Machine-learning estimates for known or invented materials

## amorphous Mg₀.₃₃Sr₀.₃₁Si₀.₂₇Ta₀.₀₉O₁.₄₀₅
an ML model of a learned potential results
density: 4.04 g/cm³

## amorphous Ge₀.₁₅As₀.₄₄Te₀.₁₅Se₀.₂₆
an ML model of a learned potential results
density: 4.61 g/cm³

## amorphous Si₀.₇₈Y₀.₂₂O₁.₈₉
an ML model of a learned potential results
density: 2.81 g/cm³

## amorphous SiYSrOxNy (Si:Y:Sr = 44:33:23, O:N = 64:36)
an ML model of a learned potential results
density: 4.07 g/cm³

## amorphous Y46Si23Ta22Al9 oxide
an ML model of a learned potential results
density: 5.15 g/cm³

## amorphous Si₀.₈₆Mg₀.₁₄O₁.₈₆
an ML model of a learned potential results
density: 2.26 g/cm³

## amorphous SiTaOxNy (Si:Ta = 66:34, O:N = 76:24)
an ML model of a learned potential results
density: 4.25 g/cm³

## amorphous Si₀.₁₆Sb₀.₂Se₀.₃₃S₀.₃₁
an ML model of a learned potential results
density: 3.54 g/cm³

## amorphous Ge₀.₂₃As₀.₁₅S₀.₆₂
an ML model of a learned potential results
density: 2.70 g/cm³

## amorphous Si₀.₄₄La₀.₃₈Al₀.₁₈O₁.₇₂
an ML model of a learned potential results
density: 4.11 g/cm³

## amorphous Ga₀.₀₇As₀.₄₉Se₀.₀₈S₀.₃₆
an ML model of a learned potential results
density: 3.70 g/cm³

## amorphous Y₀.₅₈Mg₀.₂₂Si₀.₂O₁.₄₉
an ML model of a learned potential results
density: 4.34 g/cm³

## amorphous Mg₀.₅Si₀.₄₄Ta₀.₀₆O₁.₅₃
an ML model of a learned potential results
density: 3.10 g/cm³

## amorphous Se57Ta32Sr11 oxynitride with 10% N
an ML model of a learned potential results
density: 4.99 g/cm³

## amorphous SiYLaOxNy (Si:Y:La = 84:13:3, O:N = 90:10)
an ML model of a learned potential results
density: 2.81 g/cm³

## amorphous Sb₀.₄₄Se₀.₂₉S₀.₂₇
an ML model of a learned potential results
density: 4.77 g/cm³

## amorphous Sb₀.₁₁Te₀.₂₆Se₀.₆₃
an ML model of a learned potential results
density: 4.96 g/cm³

## amorphous La₀.₄₄Al₀.₄₂Si₀.₁₄O₁.₅₇
an ML model of a learned potential results
density: 4.54 g/cm³

## amorphous Si₀.₅₇Y₀.₃₁Ta₀.₁₂O₁.₉₀₅
an ML model of a learned potential results
density: 3.86 g/cm³

## amorphous Si₀.₅₆Al₀.₃₂Sc₀.₁₂O₁.₇₈
an ML model of a learned potential results
density: 2.51 g/cm³

## amorphous Si25As20S55
an ML model of a learned potential results
density: 2.12 g/cm³

## amorphous As27Se52Te21
an ML model of a learned potential results
density: 4.62 g/cm³

## amorphous Si69Ta31 oxynitride with 11% N
an ML model of a learned potential results
density: 3.85 g/cm³

## amorphous Si60Sr23Al9Ti8 oxide
an ML model of a learned potential results
density: 2.90 g/cm³

## amorphous Si17Ge3Se68S12
an ML model of a learned potential results
density: 3.29 g/cm³

## amorphous Si65Al24Ti11 oxynitride with 36% N
an ML model of a learned potential results
density: 2.78 g/cm³

## amorphous Ge₀.₃Si₀.₀₇Sb₀.₀₈Se₀.₅₅
an ML model of a learned potential results
density: 4.44 g/cm³

## amorphous Ge₀.₄₆Si₀.₁₆Te₀.₁₈Se₀.₂
an ML model of a learned potential results
density: 4.54 g/cm³

## amorphous As41Ga5Te54
an ML model of a learned potential results
density: 5.34 g/cm³

## amorphous Te₀.₂₉Se₀.₇₁
an ML model of a learned potential results
density: 4.71 g/cm³

## amorphous Ge₀.₀₆Sb₀.₂₇Se₀.₆₇
an ML model of a learned potential results
density: 4.92 g/cm³

## amorphous Sn₀.₅₈Te₀.₄₂
an ML model of a learned potential results
density: 5.75 g/cm³